Li replacing Be in tetragonal BeCN₂ (I4̄2d) was studied in ML-HSE06 (remark: further charges may be stable), where its (0/-) charge transition level above the VBM equals 0.69 eV.
the a-MgO/InGaSb₂ interface was studied in ML-r2SCAN with hybrid band edges (remark: a learned potential made the glass; this method failed a lab check), where its CBO (MgO − InGaSb₂) equals 2.50 eV.
Within ML-r2SCAN, orthorhombic AlHf₃I₂ (Ama2) is found to have a K_0 of 34.5 GPa.
A15 W (100) on top of tetragonal ZrS (001) was studied in ML-r2SCAN+rVV10 (remark: this method failed a lab check), where its work of separation equals 2.53 J m-2.
Within ML-r2SCAN, cubic SnMg₃O₅ (I23) is found to have an estimated energy band gap of 3.24 eV.
Within ML-HSE06, CaGa2Cl8 (C2/m) is found to have an estimated energy band gap of 5.63 eV.
IrGe on a c-BN (001) substrate was studied in ML-r2SCAN with HSE06 band edges (remark: this method failed a lab check), where its n-type Schottky barrier height equals 3.51 eV.
tetragonal Zn₅Ta₄ (I4/mmm) was studied in ML-r2SCAN, where its estimated energy band gap equals 0.00 eV.
An O self-interstitial in tetragonal Sn₃HfO₈ (I4̄2m) (at the defect's most favorable μ limit) was studied in ML-r2SCAN with HSE06 band edges (remark: further charges may be stable), where its midgap formation energy equals 3.16 eV.
Within ML-r2SCAN, a dilute Ir solute in Pt (Fm-3m) is found to have an E_sol relative to the pure solute element of 0.07 eV.
Within ML-r2SCAN, Y2TaAl2InNi3 (Cm) (remark: without LO-TO splitting) is found to have a top zone-centre optical mode of 311 1/cm.
trigonal MnMgTeO₆ (P312) was studied in ML-r2SCAN, where its formation energy from the elements equals -1.85 eV per atom.
Within ML-r2SCAN, triclinic Mo₆Ni₆Mg₁₆Y(021̄) surface (P1) is found to have a WF of 3.65 eV.
MoSSe monolayer (S side down) supported on Au (100) was studied in ML-r2SCAN+rVV10 with HSE06 band edges (remark: this method failed a lab check), where its n-type Schottky barrier height equals 0.51 eV.
Lu on a CdZnTe₂ (110) substrate was studied in ML-r2SCAN, where its interfacial energy equals -1.65 J m-2.
non-crystalline C₆₄H₁₅N₁₁Mg₁₀ (2.270 g/cm3) was studied in ML-r2SCAN+rVV10 (remark: a learned potential made the glass), where its ΔE_f equals 0.08 eV per atom.